Provenance: each value below was estimated by a machine-learned model emulating the named method, and none was calculated or measured. Some random noise has been added.

For the segregation energy (minimum dopant energy over interface sites minus its energy within the semiconductor) of the Ti interstitial at an interface site in the PdAs2/Si(001) stack (remark: an idealized interface), surrogate r2SCAN yields about -2.30 eV.
The minimum segregation energy (interface minus semiconductor interior, at the most favourable site) for interstitial Mo at the amorphous Sc0.9Hf0.1O1.55/Si(001) interface (remark: an idealized interface; a learned potential made the glass), according to surrogate r2SCAN, is 0.0 eV.
The surrogate r2SCAN prediction for the bulk-to-interface segregation energy of Bi on the Si sublattice at the interface between Ca and Si(111) (remark: an idealized interface) is -1.3 eV.
Result for the Au/Ge(001) heterointerface hosting a single C atom replacing Ge (remark: an idealized interface), surrogate r2SCAN level, best-site segregation energy: about 0.1 eV.
In the case of the B interstitial at the SiGe(001) face beneath a layer of Sn (remark: an idealized interface), the segregation energy (negative when the best interface site is more stable than a site inside the semiconductor) from surrogate r2SCAN is about -1.98 eV.
If surrogate r2SCAN is used for the Ga (α-gallium)/Si(001) heterointerface hosting interstitial Cu (remark: an idealized interface), the resulting interfacial dopant segregation energy is about -1.4 eV.
Checked the surrogate r2SCAN best-site segregation energy for the Se-on-Si substitution at the junction of RhSb and Si(001) (remark: an idealized interface) and got -2.2 eV.
Entry for Bi occupying one Ge site at the HfC/Ge(111) interface (remark: an idealized interface): surrogate r2SCAN segregation energy (minimum dopant energy over interface sites minus its energy within the semiconductor) = about -1.7 eV.
In the surrogate r2SCAN description of Bi occupying one Si site at the junction of HfN and Si(001) (remark: an idealized interface), the minimum segregation energy (interface minus semiconductor interior, at the most favourable site) is about -0.49 eV.
In the surrogate r2SCAN description of the Au interstitial in the interfacial region of K (bcc)/Si(111) (remark: an idealized interface), the segregation energy per atom (most stable interface position minus a position inside the semiconductor) is about -3.41 eV.
Turning to Ga on the Ge sublattice sitting between the TaGe2 film and the Ge(111) surface (remark: an idealized interface), the surrogate r2SCAN interface segregation energy amounts to -0.5 eV.
For the segregation energy per atom (most stable interface position minus a position inside the semiconductor) for the Pd interstitial at the Yb/Ge(111) interface (remark: an idealized interface), the surrogate r2SCAN value is about -2.8 eV.
Here the interface segregation energy for the Ru_i defect at the buried interface of Eu (bcc)-covered Si(001) (remark: an idealized interface) is given by surrogate r2SCAN as -5.3 eV.
Question: For substitutional In on the Si site located at the SiGe(110)/PdSi boundary (remark: an idealized interface), what is the segregation energy (final minus initial energy as the dopant leaves the semiconductor interior for the best interface site) in surrogate r2SCAN? Answer: -1.8 eV.
For the interface segregation energy (referenced to the dopant inside the semiconductor, negative if the best interface site attracts it) for substitutional Sn at the buried interface of TiN-covered Si(110) (remark: an idealized interface), the surrogate r2SCAN value is -0.6 eV.
Surrogate r2SCAN | one Ag atom in an interstitial position at the junction of amorphous Ta0.6Si0.4O2.3 and Si(001) (remark: an idealized interface; a learned potential made the glass) | dopant segregation energy | -1.1 eV
Density functional theory with surrogate r2SCAN puts the best-site segregation energy (interface minus semiconductor interior) for an interstitial B atom at the Si(111) face beneath a layer of W5Si3 (remark: an idealized interface) at about -3.0 eV.
